CsTiInNi3O7 (space group Cmce, no. 64) by ML-r²SCAN → molecular-field ordering temperature 216 K